The following values are all machine-learning estimates of the named functional's results, rather than calculations or measurements. Some random noise has been added.

Result for a zinc–boron defect pair (Zn_{Ge}–B_{i}) in α-Ge, surrogate DFT-HSE06 level, binding energy (positive if they attract) (between neutral defects): about 1.69 eV.
The short answer is that the surrogate DFT-HSE06 binding energy (positive if they attract) (between neutral defects) for H on O's site next to interstitial O in rutile SnO2 (P42/mnm) is 4.06 eV.
The surrogate r2SCAN+rVV10 functional places the relaxed work of separation (impurity left on the energetically preferred surface) for Cr(110) on TaN-ended TaN(11-21) (ε-TaN type) with 1.4 atoms/nm² of Zr where the two meet (remark: this method has passed no lab check, and failed one on pairs that react) at 3.45 J m-2.
Modelling N on Ge's site next to Ni on Ge's site in zinc-blende SiGe (F-43m, an ordered alloy) with surrogate DFT-HSE06, one finds that the pair binding energy (positive if bound) for neutral pair from neutral constituents is 1.28 eV.
Evaluating the energy of segregation (dopant at the optimal interface site minus dopant in the semiconductor) for substitutional Te on the Si site where HfGa3 meets Si(110) (remark: an idealized interface) with surrogate DFT-r2SCAN gives -1.9 eV.
For a vacant Si site next to In incorporated on the Ge sublattice in zinc blende SiGe (alloy with ordered site occupancy), surrogate DFT-HSE06 gives the pair binding energy (neutral pair from neutral constituents, energy cost of separating the pair) as 1.9 eV.
What does surrogate DFT-r2SCAN give for the dopant segregation energy of a single Bi atom replacing Ge at the Mo3Si/Ge(100) interface (remark: an idealized interface)? -1.04 eV.
Applied to a complex of Cd incorporated on the Ge sublattice and interstitial S (Cd_Ge–S_i) in zinc blende Si0.5Ge0.5 (long-range-ordered alloy), surrogate DFT-HSE06 gives the pairing energy (positive if bound) for neutral defects as 1.1 eV.
Our surrogate DFT-HSE06 estimate of the association energy (positive = bound) for neutral defects for the (Zn_i + Ga_Ge) complex in Ge is 1.51 eV.
Going by surrogate DFT-HSE06, the complex binding energy (energy cost of separating the pair) for neutral defects for the Sr_Si–Hfᵢ pair in zinc-blende GeSi (compositionally ordered alloy) should be about 2.8 eV.
The short answer is that the surrogate DFT-HSE06 pairing energy (positive = bound) for neutral defects for Bi substituting for Ge adjacent to Bi substituting for Ge in zinc blende SiGe (ordered alloy) is 0.2 eV.
Method: surrogate r2SCAN+rVV10; property: relaxed separation work (lower of the values for leaving the impurity on the film or on the substrate); structure: an interface holding 1.3e15 atoms/cm² of P between Pt(111) and fluorite-structured CeO2(111) (remark: this method failed a lab check: a work of adhesion's change between two substrates); value: 0.8 J m-2.
The surrogate DFT-r2SCAN data give the interfacial dopant segregation energy for the Hf5Si3/Ge(110) interface with the Pd_i defect (remark: an idealized interface) as -2.2 eV.
The value we adopt for the surrogate DFT-HSE06 binding energy Eb for neutral pair from neutral constituents (positive if bound) of a vacancy of P next to Bi on P's site in zinc-blende InP (F-43m) is 0.89 eV.
Property: work of separation after relaxation; system: Al-ended 211 MAX-structured Nb2AlC(0001) covered first with 8.0e14 Cl atoms per square centimetre and then with Cu(111) (remark: not checked against measurements); surrogate DFT-r2SCAN value: about 0.2 J m-2.
Going by surrogate DFT-HSE06, the E<sub>b</sub> (neutral defects, isolated defects minus complex) for the V<sub>Ge</sub>–Co<sub>Ge</sub> pair in α-germanium should be 1.44 eV.
